Machine-learning estimates, not calculations

Formula	Space group	System	Functional	Result
monoclinic ZrO2	P21/c	first-neighbour pair formed by the Sn_Zr substitutional defect and one B atom in place of a host Zr atom	surrogate HSE06	energy lowering upon pairing, B_Zr(-1) + Sn_Zr(0) → B_Zr–Sn_Zr(-1) 0.29 eV
w-AlN	-	nearest-neighbor pair of scandium replacing an aluminum atom and substitutional lanthanum on the aluminum sublattice	ML-HSE06	binding energy (positive if they attract) (La_Al(0) + Sc_Al(0) → La_Al–Sc_Al(0)) 0 eV